Estimated by a model fitted to DFT

Zr5Te4(110) on a Co2MnSi(110) substrate by ML-r²SCAN+rVV10 -> interfacial work of separation 1.86 J m-2
SrPd2(100) on a magnesium(0001) substrate by ML-r²SCAN+rVV10 -> interfacial work of separation 2.19 J m-2